{"compound": "CdCu4GeS4SiTe3", "space_group": "P1, #1", "method": "ML-r2SCAN meta-GGA", "static k value": 13}
{"compound": "HfLuON glass (34.6 at.% Hf, 5.2 at.% Lu, 26.5 at.% O and 33.7 at.% N)", "method": "ML-r2SCAN+rVV10", "remark": "a learned potential made the glass", "energy of formation from the elements [eV atom⁻¹]": -2.6}
{"compound": "AlSe", "space_group": "R3m", "system": "Al and Se on each other's sites, charge: 0", "method": "ML-r2SCAN+rVV10", "formation energy of a close antisite pair [eV]": 5.0}
{"compound": "Te-Sn-Se glass (19 at.% Sn and 12 at.% Se, balance Te)", "method": "ML-r2SCAN+rVV10", "remark": "a learned potential made the glass", "elastic modulus (E) [GPa]": 22}
{"compound": "AlKS6Si2", "space_group": "I4/mcm, #140", "method": "ML-r2SCAN+rVV10", "bulk modulus B [GPa]": 18}
{"compound": "HgLi2SbSe4 (102)", "space_group": "I-42m, #121", "method": "ML-r2SCAN meta-GGA", "surface formation energy [J m⁻²]": 0.2}
{"compound": "LaSc5Ir4", "space_group": "P4/mmm", "system": "neutral Ir vacancy, Ir-rich", "method": "ML-r2SCAN meta-GGA", "defect formation enthalpy ΔH_f [eV]": 2.0}
{"compound": "ClMgO5Pr2Y", "space_group": "P21/c, #14", "method": "ML-HSE06 hybrid DFT", "remark": "4f levels left out", "predicted bandgap [eV]": 5.6}
{"compound": "HfScSiAlON glass (17.9 at.% Hf, 13.1 at.% Sc, 7.7 at.% Si, 2 at.% Al, 29.6 at.% O and 29.6 at.% N)", "method": "ML-r2SCAN+rVV10", "remark": "a learned potential made the glass", "volumetric mass density [g/cm^3]": 6.6}
{"compound": "In0.5Ga0.5As0.9375P0.0625/GaAs0.3125P0.6875 interface grown on InP(001)", "method": "ML-HSE06 + spin-orbit coupling", "remark": "this method failed a lab check", "conduction band offset (GaAs0.3125P0.6875 relative to In0.5Ga0.5As0.9375P0.0625) [eV]": 0.4}
{"compound": "cubic TiN(100)/cubic Ca3SnO(110)", "method": "ML-r2SCAN+rVV10", "remark": "this method failed a lab check", "interface separation energy [J m⁻²]": 0.7}
{"compound": "Te-Sb-Si-Ge glass (25 at.% Sb, 16 at.% Si and 5 at.% Ge, balance Te)", "method": "ML-r2SCAN meta-GGA", "remark": "a learned potential made the glass", "static relative permittivity": 23}